Values estimated by a neural network for possibly hypothetical materials (not calculations)

We ran ML-DFT-r2SCAN on Y5Ir4Pd in P4/mmm and found that its elastic constant (C13) is 107 GPa. When NiRhGe in Pnma is calculated with ML-DFT-r2SCAN, the net moment is 0.001 μB per atom. We ran ML-r2SCAN+rVV10 on rhombohedral La8As3Se4S in R-3m, #166 and found that its mean interband ε2 from 800 to 2500 nm is 3.9. When cubic Cs2NaVBr6 in Fm-3m, #225 is calculated with ML-r2SCAN+U+rVV10 and HSE06, the strongest infrared line's intensity is 655 km/mol. When orthorhombic monocalcium aluminate in Ama2, #40 is calculated with ML-DFT-r2SCAN, the size of hydrostatic d is 1.82 pC/N. We ran ML-DFT-r2SCAN on hexagonal Zr6Ge2P in P-62m, #189 and found that its daylight through a 10 nm film is 26.8 %. When CaGaScO4 in Imma is calculated with ML-DFT-r2SCAN, the birefringence is 0.047. We ran ML-DFT-r2SCAN on monoclinic SrAgLaSe3 in P21/m, #11 and found that its electron polaron binding is 41 meV. We ran ML-DFT-r2SCAN on monoclinic Ca2Mg3GaSi2Ge2 in P21/m, #11 and found that its reflectance (633 nm) is 44.0 %. We ran ML-r2SCAN+rVV10 on orthorhombic HfCo2Te3 in Cmm2, #35 and found that its volume is 24.5 Å³ per atom. When rhombohedral Br2MgPdF6 in R3m, #160 is calculated with ML-DFT-r2SCAN, the distance to the next valence band is 0.012 eV. We ran ML-r2SCAN+rVV10 on Cr (110) (Im-3m) on top of CuAl2 (101) (I4/mcm) and found that its shortest distance across is 2.47 Å.